Surrogate-model predictions for known or invented materials (not first-principles results)

[ML-HSE06 + SOC] InP₀.₈₇₅As₀.₁₂₅/Ga₀.₃₇₅In₀.₆₂₅As heterostructure, coherently strained to (001)-oriented GaSb (remark: this method failed a lab check): conduction band offset of In₀.₆₂₅Ga₀.₃₇₅As with respect to InAs₀.₁₂₅P₀.₈₇₅ = -0.37 eV
[ML-HSE06 + SOC] GaAs/InP₀.₇₅As₀.₂₅ heterostructure, coherently strained to (001)-oriented InP (remark: this method failed a lab check): conduction band offset of InAs₀.₂₅P₀.₇₅ with respect to GaAs = -0.03 eV